Rough figures, taken from calculations and perturbed at random.

System: the N-N pair (N$_\text{O}$–N$_\text{O}$) in HfO$_{4}$Zr (No. 7, an ordered alloy); functional: approximate r²SCAN; metastable (0/1+) thermodynamic transition level above the valence band edge: about 2.09 eV.
The approximate r²SCAN number for the energy of segregation to the interface from within Si$_{0.75}$Ge$_{0.25}$ of interfacial Br_i in Si$_{0.75}$Ge$_{0.25}$/Si(110) (0.6×10¹⁴ per cm²) (remark: another sort of site lies lower; the alloy is an ordered stand-in) is -0.03 eV.
Property: energy of segregation to the interface from within GaN; system: substitutional Bi on the N site at the AlN/GaN(0001) interface (2.85×10¹⁴ per cm²); approximate HSE value: about 0.0 eV.
The approximate HSE data give the (0/1+) thermodynamic transition level above the valence band edge for the Sc-As pair (Sc$_\text{Si}$–As$_\text{Si}$) in 4H-CSi (No. 186) as -0.2 eV.
Our approximate HSE estimate of the E$_{bind}$ (positive if bound) for Fermi energy at the conduction band edge for the vacancy-S pair (Va$_\text{As}$–S$_\text{As}$) in CuAu-type As$_{2}$GaIn (an ordered alloy) is about 0.03 eV.
